{"compound": "Y2ScIn3Se6", "space_group": "C2/m, No. 12", "method": "ML-r2SCAN", "remark": "without LO-TO splitting", "highest optical phonon frequency at Γ [cm-1]": 233}
{"compound": "Li9ScTi3S3O9", "space_group": "P2/c, No. 13", "method": "ML-r2SCAN", "electronic contribution to the dielectric constant from r2SCAN": 4.91}
{"compound": "CuAs2Se", "space_group": "P3m1, No. 156", "method": "ML-r2SCAN", "Drude plasma energy ħΩ_p [eV]": 4.17}
{"compound": "CrTcO4Br", "space_group": "P-1, No. 2", "method": "ML-r2SCAN+U+rVV10", "m_h* [m₀]": 1.85}
{"compound": "AlAs0.5P0.5/ZnSe interface (substrate: GaAs(001))", "method": "ML-HSE06 + SOC", "remark": "this method failed a lab check", "valence-band edge of the first layer above that of the second layer [eV]": 0.28}
{"compound": "NbGe2/Ga2AsSb(110)", "method": "ML-r2SCAN", "γ_int [J/m^2]": 1.03}
{"compound": "Mg8Sr2P", "space_group": "Cm, No. 8", "method": "ML-r2SCAN", "Drude plasma energy ħΩ_p [eV]": 3.20}
{"compound": "Fe6Si5Ni4Rh", "space_group": "R-3m, No. 166", "method": "ML-r2SCAN", "ρ(300 K) [μΩ·cm]": 32.8}